Calculated results with some random noise added

1. β-SiC, vacant Si site in the first coordination shell of the C monovacancy: approximate HSE06 +1/0 level relative to the VBM 1.11 eV